Properties predicted by machine learning for possibly hypothetical materials (not simulated directly)

Q: What does ML-r²SCAN+rVV10 give for a film of LaOF(001) [P4/nmm] on PbS(110) [Fm-3m], coincidence cell 2?
A: The interface dipole is 0.51 eV.

Task: estimate the ML-r²SCAN+rVV10 result for a film of Ir$_3$Si(001) [I4/mcm] on SrMg$_2$As$_2$(0001) [P-3m1], coincidence cell 2.
Answer: interface dipole 2.17 eV

Task: estimate the ML-r²SCAN+rVV10 result for P41212 SiO2(100) on P-421m BaTe3(100).
Answer: interface dipole 1.15 eV

Task: estimate the ML-r²SCAN+rVV10 result for a film of ScN(100) [Fm-3m] on SrCN$_2$(11-20) [R-3m].
Answer: interface dipole 1.03 eV

Task: estimate the ML-r²SCAN+rVV10 result for a film of Mg(0001) [P6$_3$/mmc] on SrZn$_2$As$_2$(0001) [P-3m1].
Answer: interface dipole -0.37 eV

Q: What does ML-r²SCAN+rVV10 give for a film of BN(0001) [P6$_3$/mmc] on BaZnOS(110) [Cmcm]?
A: The interface dipole is -0.38 eV.

Task: estimate the ML-r²SCAN+rVV10 result for a film of RbHoO$_2$(0001) [R-3m] on Cu$_2$O(110) [Pn-3m].
Answer: interface dipole -2.52 eV

Task: estimate the ML-r²SCAN+rVV10 result for Pmc21 AlInN2(110) [wurtzite (10-10)] on Cm ScAl3N4(010) [wurtzite (11-20)].
Answer: interface dipole 0.42 eV